Surrogate-model predictions

1. OsP2(101) covered by LiF(100): estimated r²SCAN+rVV10 work of separation 0.3 J/m²
2. NaBr(100) covered by Cu3Al(021): estimated r²SCAN+rVV10 (remark: this method failed a lab check: work of separation) work of separation 0.5 J/m²
3. Mg(10-10) covered by Cu3Ge(100): estimated r²SCAN+rVV10 work of separation 1.9 J/m²
4. I4/mcm Hf2Si(001) on Fm-3m LaBi(100): estimated r²SCAN+rVV10 work of separation 2.2 J/m²